Neural-network predictions for real and hypothetical materials (not calculations).

| Compound | Space group | System | Functional | Remark | Result |
|---|---|---|---|---|---|
| RaSrMg2Be2V4O16 | #110 | at 300 kelvin | ML-r2SCAN | - | kL (no isotope scattering) 1.8 W/(m·K) |
| 4H-SiC with an a-Al0.9Hf0.1O1.13N0.28 overlayer | - | - | ML-r2SCAN with hybrid band edges | a learned potential made the glass; this method failed a lab check | CBM of Al0.9Hf0.1O1.13N0.28 relative to 4H-SiC 0.8 eV |